However they are worded, all statements below give machine-learned estimates of the named method's results, not calculations or measurements. Some random noise has been added.

For the relaxed work of separation for Pd(001) bonded to ZnO(10-10) (wurtzite structure) with S at a coverage of 3/4 ML in between (remark: not checked against measurements), the ML-r2SCAN value is about 0.37 J/m².
For the segregation energy (energy change on moving the dopant from inside the semiconductor to its most stable interface site) for an interface between Be5Au (relaxed from COD 1510596) and Si(001) containing In occupying one Si site (remark: an idealized interface), the ML-r2SCAN value is -1.83 eV.
The ML-HSE06 functional places the binding energy (neutral pair relative to its separate neutral parts, positive if bound) for the first-neighbour pair formed by the Be-on-Ga substitution and interstitial vanadium in GaSb at 1.8 eV.
For one Zr atom in an interstitial position at the Ge(001) face beneath a layer of Os (hcp) (remark: an idealized interface), the ML-r2SCAN solute segregation energy (energy with the dopant at its preferred interface site less that with it in the semiconductor) is -3.89 eV.
Method: ML-r2SCAN; property: interfacial segregation energy (energy at the preferred interface site, taking the semiconductor interior as zero); structure: an interface between Mo3Ge and Ge(001) containing an interstitial Na atom (remark: an idealized interface); value: -1.8 eV.
System: H occupying one C site and one Sc atom in an interstitial position side by side in 4H-SiC (remark: all defects neutral); functional: ML-HSE06; pair binding energy: 4.1 eV.
For N at a site normally held by Ge with Sn substituting for Si as its nearest neighbour in SiGe, ordered as zinc blende (the real alloy is random), the neutral complex binding energy at the ML-HSE06 level of theory is 1.05 eV.
Result for interstitial Sc at the interface of Ge(111) with an overlayer of La (remark: an idealized interface), ML-r2SCAN level, bulk-to-interface segregation energy: -3.5 eV.
Going by ML-r2SCAN, the segregation energy (best interface site versus semiconductor bulk, negative values favour pile-up) for a substitutional Be atom placed at the amorphous Y2Zr2O7-on-Si3Ge(001) interface (remark: an idealized interface; a learned potential made the glass) should be -1.2 eV.
At the ML-r2SCAN level, the interfacial work of separation for a film of Ru(0001) on LiAlO2(100) (γ-LiAlO2 structure) with 1.4e15 C atoms per square centimetre at the interface (remark: not checked against measurements) is 0.1 J/m2.
For Si occupying one O site with the Y-on-Ge substitution as its nearest neighbour in quartz-type GeO2, the neutral-pair binding energy (positive when the pair is more stable than its separate neutral parts) expected from ML-HSE06 is 3.4 eV.
The ML-r2SCAN prediction for the segregation energy (best interface site versus semiconductor bulk, negative values favour pile-up) of N on the Si sublattice located at the Si(001)/Rh boundary (remark: an idealized interface) is about -2.5 eV.
